PaCl₄ [P1] was studied in ML-HSE06 hybrid DFT, where its estimated energy band gap equals 2.8 eV.
Within ML-HSE06 hybrid DFT, K₂SnSeS₂ [Cmc2₁] is found to have an estimated energy band gap of 2.9 eV.